Surrogate-model predictions

When C on O's site next to Nb on Ti's site in anatase TiO2 is calculated with estimated HSE06, the binding energy (positive if they attract) (C_O(+2) + Nb_Ti(+1) → C_O–Nb_Ti(+3)) is -0.05 eV.